## a-TaB2/Ge insulator-semiconductor interface
ML-r²SCAN with hybrid band edges results
remark: a learned potential made the glass; this method failed a lab check
conduction band offset (TaB2 minus Ge): 1.48 eV

## amorphous La0.7Ti0.3O1.41N0.16 on GaN
ML-r²SCAN with hybrid band edges results
remark: a learned potential made the glass; this method failed a lab check
conduction band offset (La0.7Ti0.3O1.41N0.16 minus GaN): 1.53 eV

## a-Al2O3/single-layer MoSe2 insulator-semiconductor interface
ML-r²SCAN with hybrid band edges results
remark: a learned potential made the glass; this method failed a lab check
conduction band offset (Al2O3 minus MoSe2): 1.70 eV

## a-Zr0.7Nb0.3O2.15/Ga2AsSb insulator-semiconductor interface
ML-r²SCAN with hybrid band edges results
remark: a learned potential made the glass; this method failed a lab check
conduction band offset (Zr0.7Nb0.3O2.15 minus Ga2AsSb): 1.48 eV

## a-B0.8Al0.2O1.5/AlGaAs2 insulator-semiconductor interface
ML-r²SCAN with hybrid band edges results
remark: a learned potential made the glass; this method failed a lab check
conduction band offset (B0.8Al0.2O1.5 minus AlGaAs2): 3.10 eV

## a-In0.7B0.3O1.09N0.27/InP insulator-semiconductor interface
ML-r²SCAN with hybrid band edges results
remark: a learned potential made the glass; this method failed a lab check
conduction band offset (In0.7B0.3O1.09N0.27 minus InP): 0.08 eV

## a-Sc0.7Hf0.3O1.65/In2AsP insulator-semiconductor interface
ML-r²SCAN with hybrid band edges results
remark: a learned potential made the glass; this method failed a lab check
conduction band offset (Sc0.7Hf0.3O1.65 minus In2AsP): 3.01 eV

## a-Y0.6Mg0.4O1.3/4H-SiC insulator-semiconductor interface
ML-r²SCAN with hybrid band edges results
remark: a learned potential made the glass; this method failed a lab check
conduction band offset (Y0.6Mg0.4O1.3 minus 4H-SiC): 0.00 eV

## a-Nb2O5/Ge insulator-semiconductor interface
ML-r²SCAN with hybrid band edges results
remark: a learned potential made the glass; this method failed a lab check
conduction band offset (Nb2O5 minus Ge): 1.01 eV

## a-Sc0.8P0.2O1.7/4H-SiC insulator-semiconductor interface
ML-r²SCAN with hybrid band edges results
remark: a learned potential made the glass; this method failed a lab check
conduction band offset (Sc0.8P0.2O1.7 minus 4H-SiC): 1.41 eV

## a-Si0.8Al0.2O1.9/GaSb insulator-semiconductor interface
ML-r²SCAN with hybrid band edges results
remark: a learned potential made the glass; this method failed a lab check
conduction band offset (Si0.8Al0.2O1.9 minus GaSb): 3.82 eV

## a-Ti0.9Si0.1O1.71N0.19/single-layer WS2 insulator-semiconductor interface
ML-r²SCAN with hybrid band edges results
remark: a learned potential made the glass; this method failed a lab check
conduction band offset (Ti0.9Si0.1O1.71N0.19 minus WS2): 0.05 eV